Estimates, from a fitted model

Lab notebook, p. 12: Nd0.04Sr0.96Ag5, ML-estimated elastic stiffness c_11 = 90 GPa